# Learned estimates of DFT results for real and hypothetical materials

We ran ML-DFT-r2SCAN on La₈Sb₃PSe₄ (#166) and found that its plasma energy is 3.44 eV.
When a film of ferroelectric orthorhombic HfO₂(110) on KLuS₂(101̄4) is calculated with ML-r²SCAN+rVV10 (remark: this method failed a lab check), the separation work is 1.21 J m-2.
When ZnAlCrO₄ (zinc aluminum chromium oxide) (#74) is calculated with ML-r²SCAN+U, the valence-band hole effective mass is 3.4 m_0.
We ran ML-r²SCAN with HSE06 band edges on a Va_V center in CaGe₂VO₇ (#5) (remark: further charges may be stable) and found that its (+1/0) thermodynamic transition level above the valence band edge is 1.07 eV.
We ran ML-DFT-r2SCAN on the K-Na-Pd-Ga compound K₂Na₆PdGa (#129) and found that its plasma energy is 3.71 eV.
We ran ML-DFT-r2SCAN on the (001) face of NaGaTiO₄ (sodium gallium titanium oxide) (#129) and found that its surface formation energy is 0.47 J m-2.
When a neutral Va_Ge center in LuCoGe (lutetium cobalt germanide) (#62) (Ge-rich growth conditions) is calculated with ML-DFT-r2SCAN, the defect formation energy is 3.52 eV.
When P63/mmc C(0001) on P-3m1 La2O2Se(0001) is calculated with ML-r²SCAN+rVV10 (remark: this method failed a lab check), the separation work is 0.36 J m-2.
When a Sᵢ center in K₂AgSbS₄ (#34) is calculated with ML-DFT-HSE06 (remark: further charges may be stable), the (+1/0) thermodynamic transition level above the valence band edge is 0.21 eV.
We ran ML-DFT-r2SCAN on YLuSb₂O₆ (#136) and found that its estimated VBM–CBM gap is 2.36 eV.
We ran ML-DFT-r2SCAN on a neutral Va_Zn center in NaZnSnSb (sodium zinc tin antimonide) (#169) (Zn-rich growth conditions) and found that its defect formation energy is 0.61 eV.
We ran ML-r²SCAN with hybrid band edges on amorphous Ho0.7Hf0.3O1.65 on 3C-SiC (remark: a learned potential made the glass; this method failed a lab check; 4f levels left out) and found that its conduction-band offset ΔEc (insulator relative to the semiconductor) is 2.80 eV.
When TlPb₂LaSnSe₄S(101̄4) (#160) is calculated with ML-DFT-r2SCAN, the energy of fluorine adsorption with the regularized-restored SCAN (r²SCAN) functional is -0.32 eV.
We ran ML-r²SCAN+rVV10 with HSE06 band edges on Ti(0001) deposited on YVO₄(110) (zircon type) and found that its ΦBn is 0.37 eV.
We ran ML-r²SCAN+rVV10 with HSE06 band edges on YCu₅(101̄0) on top of MgGeP₂(110) (remark: this method failed a lab check) and found that its ΦBn is 0.76 eV.
We ran ML-r²SCAN+U and HSE06 on Ba3CrSbO7 (Fddd) and found that its static relative permittivity is 17.7.